Machine-learning estimates, not calculations

ML-estimated r2SCAN+rVV10 gives a film of Pr(0001) on Ti5Si3(0001) a work of separation of 2.7 J/m². ML-estimated r2SCAN+rVV10 predicts that a film of Sc3InN(111) on LaGaO3(110) (remark: this method failed a lab check: work of separation) has a work of separation of 2.5 J/m².